# Predictions of a model fitted to DFT for possibly hypothetical materials

Within ML-r2SCAN+rVV10 and r2SCAN, SnSb2Te4 (space group #166) is found to have an IR intensity of the most intense mode of 5074 km/mol.
Ra3GdO4F (space group #140) was studied in ML-r2SCAN+U and HSE06, where its IR intensity of the most intense mode equals 1622 km/mol.
Gd3HfTiInSe4O6 (space group #13) was studied in ML-r2SCAN, where its IR intensity of the most intense mode equals 2738 km/mol.
Within ML-r2SCAN, Ca4SbPO (space group I4mm) is found to have an IR intensity of the most intense mode of 1459 km/mol.
Within ML-r2SCAN, Ba3Bi2Se6 (space group #139) is found to have an IR intensity of the most intense mode of 1797 km/mol.
Within ML-r2SCAN+rVV10 and r2SCAN, Li2MoO2S2 (space group #14) is found to have an IR intensity of the most intense mode of 899 km/mol.
Rb3La3NpSe8 (space group #166) was studied in ML-r2SCAN+rVV10 and r2SCAN, where its IR intensity of the most intense mode equals 907 km/mol.
Within ML-r2SCAN, Ti2Si3O10 (space group #35) is found to have an IR intensity of the most intense mode of 3673 km/mol.
Tl2InBr5 (space group #107) was studied in ML-r2SCAN+rVV10 and r2SCAN, where its IR intensity of the most intense mode equals 196 km/mol.
Within ML-PBEsol+U, MgIrF6 (space group #148) is found to have an IR intensity of the most intense mode of 1098 km/mol.
Within ML-r2SCAN and HSE06, Sm7Dy2V7O31 (space group I41/amd) is found to have an IR intensity of the most intense mode of 9298 km/mol.
Gd3Y8B2O18F5 (space group #2) was studied in ML-r2SCAN, where its IR intensity of the most intense mode equals 2957 km/mol.
NiWSiO6 (space group I41/amd) was studied in ML-r2SCAN+U and HSE06, where its IR intensity of the most intense mode equals 3327 km/mol.
LiLuO2 (space group #141) was studied in ML-r2SCAN and PBEsol+U, where its IR intensity of the most intense mode equals 1182 km/mol.
CaIr2As2 (space group #154) was studied in ML-r2SCAN, where its IR intensity of the most intense mode equals 604 km/mol.
InTiF7 (space group #4) was studied in ML-r2SCAN, where its IR intensity of the most intense mode equals 705 km/mol.
Within ML-r2SCAN, CaBi6S4(PS4)4 (space group #2) is found to have an IR intensity of the most intense mode of 2033 km/mol.
Mn2ZnGa6O12 (space group Fd-3m) was studied in ML-r2SCAN+U and HSE06, where its IR intensity of the most intense mode equals 6048 km/mol.
K2ZnF6 (space group #162) was studied in ML-r2SCAN and HSE06, where its IR intensity of the most intense mode equals 737 km/mol.
Ra3CrO6 (space group #36) was studied in ML-r2SCAN, where its IR intensity of the most intense mode equals 1272 km/mol.
LaAlZrO5 (space group #15) was studied in ML-r2SCAN, where its IR intensity of the most intense mode equals 1312 km/mol.
K2NaInP2 (space group #72) was studied in ML-r2SCAN+rVV10 and r2SCAN, where its IR intensity of the most intense mode equals 664 km/mol.
Within ML-r2SCAN+U and HSE06, Li3Tb2CrMo9O24 (space group #4) is found to have an IR intensity of the most intense mode of 3363 km/mol.
Y2CuCoO6 (space group #87) was studied in ML-r2SCAN+U and HSE06, where its IR intensity of the most intense mode equals 2208 km/mol.